{"compound": "Ba3SeS2", "space_group": "No. 164", "method": "ML-r2SCAN+rVV10 and r2SCAN", "intensity of the strongest IR band [km/mol]": 880}
{"compound": "Ca2NiTeO6", "space_group": "No. 166", "method": "ML-r2SCAN+U and HSE06", "intensity of the strongest IR band [km/mol]": 1539}
{"compound": "Ce6SiAg2H12Se6", "space_group": "No. 25", "method": "ML-r2SCAN+rVV10 and r2SCAN", "intensity of the strongest IR band [km/mol]": 4611}
{"compound": "LiCu7Ge8O8N8", "space_group": "No. 8", "method": "ML-r²SCAN", "intensity of the strongest IR band [km/mol]": 2289}
{"compound": "KBrO3", "space_group": "No. 146", "method": "ML-r²SCAN", "intensity of the strongest IR band [km/mol]": 952}
{"compound": "Ba3NiNb2O9", "space_group": "No. 164", "method": "ML-r²SCAN", "intensity of the strongest IR band [km/mol]": 5382}
{"compound": "BaAgScSe2Te", "space_group": "Cmcm", "method": "ML-r²SCAN", "intensity of the strongest IR band [km/mol]": 623}
{"compound": "Ba6PtSe5", "space_group": "C2/m", "method": "ML-r2SCAN+rVV10 and r2SCAN", "intensity of the strongest IR band [km/mol]": 515}